ML estimates for known or invented materials (not calculations).

compound & theory & remark & result \\
\hline
I dissolved in Pt at 600 K & ML-r²SCAN & - & free energy of segregation to grain boundaries -1.03 eV \\
Zr$_{3}$In/diamond (100) contact & ML-r2SCAN with HSE06 band edges & this method failed a lab check & electron barrier 3.89 eV \\